Machine-learning estimates, not calculations

Compound & Space group & System & Method & Result \\
\hline
tetragonal ZrO2 & - & interstitial Ti in charge state +2 & ML-HSE06 & migration energy 2.19 eV \\
TiO2 & - & mobile interstitial F [-1], anatase & ML-estimated r2SCAN & migration barrier 0.58 eV \\
TiC & Fm-3m & Li on Ti moving with a neighbouring V_Ti, rock-salt & ML-predicted r2SCAN & rate-limiting migration barrier 4.53 eV \\
SrTiO3 & I4/mcm & diffusing Al interstitials in charge state +3, tetragonal & ML-predicted HSE06 & energy barrier for diffusion (excluding formation) 0.99 eV \\
Au & Fm-3m & vanadium migration by the vacancy mechanism, fcc, on Au's site, paired with a vacancy of Au & ML-r2SCAN meta-GGA & migration barrier 0.69 eV \\
InGaAs2 & - & interstitial Sr [+2], ordered zinc-blende & ML-r2SCAN & kinetic barrier to long-range diffusion 1.22 eV \\
SnO2 & - & Fe_Sn–V_Sn complex carrying total charge -5, rutile & ML-r2SCAN & migration enthalpy 2.08 eV \\
HfO2 & Pca21 & Mn in interstitial configuration in charge state +4, polar orthorhombic & ML-predicted r2SCAN & energy barrier for diffusion (excluding formation) 2.96 eV \\
zinc-blende CdTe & - & interstitial Pt [0] & ML-r2SCAN & kinetic barrier to long-range diffusion 0.58 eV \\
Sc2O3 & Ia-3 & molybdenum migration by the interstitial mechanism, bixbyite, charge +2 & ML-estimated HSE06 & hopping barrier for long-range diffusion 2.12 eV \\
orthorhombic YF3 & - & Hf interstitial [+4] & surrogate r2SCAN & long-range migration barrier 2.31 eV \\
BAs & - & I interstitial, q = +3, zinc-blende & ML-r2SCAN & migration barrier 2.48 eV \\
orthorhombic NiSi & - & O_Ni–V_Ni pair & ML-predicted r2SCAN & long-range migration barrier 2.09 eV \\
α-quartz SiO2 & - & C in interstitial configuration in charge state +4 & estimated HSE06 & migration energy 1.31 eV \\
Si2N2O & - & interstitial Ti [0], orthorhombic & surrogate HSE06 & migration barrier 0.7 eV \\
zinc-blende ZnSe & - & Mn on interstitial sites in the +3 charge state & ML-estimated r2SCAN & migration barrier 0.9 eV \\
LaAlO3 & - & interstitial N atoms in charge state -1, rhombohedral & ML-HSE06 & migration enthalpy 1.54 eV \\
SiC & P63mc & interstitially diffusing Co, q = 0, 4H & surrogate r2SCAN & activation energy for migration 1.53 eV \\
diamond & - & As interstitial carrying total charge +1 & surrogate r2SCAN & migration barrier 4.29 eV \\
wurtzite BeO & - & interstitial Cu [+2] & surrogate HSE06 & long-range migration barrier 0.96 eV \\
ZnTe & F-43m & Co(i)(+2), zinc-blende & estimated r2SCAN & energy barrier for diffusion (excluding formation) 0.45 eV \\
Ge & Fd-3m & Sb(Ge) diffusing via V(Ge) [-1], diamond-cubic & ML-predicted HSE06 & migration energy 0.95 eV \\
GeO2 & P3121 & interstitial Mn diffusion, α-quartz, charge 0 & surrogate r2SCAN & activation energy for migration 0.35 eV \\
CaF2 & Fm-3m & interstitial Sc diffusion, fluorite-type, charge +3 & ML-estimated r2SCAN & hopping barrier for long-range diffusion 2.51 eV \\
InP & F-43m & Ge migration by the interstitial mechanism, zinc-blende, charge +4 & ML-predicted r2SCAN & migration barrier 1.96 eV \\
Y3Al5O12 & - & Ta on interstitial sites carrying total charge 0, garnet & estimated r2SCAN & diffusion barrier 1.1 eV \\
WSe2 & - & mobile interstitial As carrying total charge +3, bulk 2H & ML-predicted r2SCAN & migration barrier 1.48 eV \\
Al2O3 & R-3c & Pt migration by the interstitial mechanism, corundum, charge +1 & surrogate HSE06 & migration enthalpy 1.86 eV \\
La2O3 & P-3m1 & Zr_int [0], hexagonal & ML-predicted r2SCAN & long-range migration barrier 1.44 eV \\
BN & F-43m & Co on interstitial sites with charge 0, zinc-blende & ML-HSE06 & energy barrier for diffusion (excluding formation) 0.68 eV \\
zinc-blende GaSb & - & Be in interstitial configuration carrying total charge +2 & surrogate r2SCAN & diffusion barrier 0.51 eV \\
rock-salt TiN & - & Ta_N–V_N pair & ML-r2SCAN & diffusion barrier 3.82 eV \\